{"compound": "Ag₂Cu₃O₆", "space_group": "#12", "method": "ML-HSE06", "predicted VBM–CBM gap [eV]": 0.00}
{"compound": "Mg₃TiCo₂", "space_group": "#227", "system": "(311) surface plane", "method": "ML-PBEsol", "E_surf [J m-2]": 1.53}